Surrogate-model predictions

{"compound": "hexagonal TaB₂(101̄1) on a hexagonal MoS₂(0001) substrate", "method": "surrogate r2SCAN+rVV10", "remark": "this method failed a lab check: work of separation", "interfacial work of separation [J m-2]": 0.48}